{"compound": "YScAu2", "space_group": "P4/mmm", "system": "(312) surface", "method": "ML-DFT (PBEsol)", "vacuum work function [eV]": 3.35}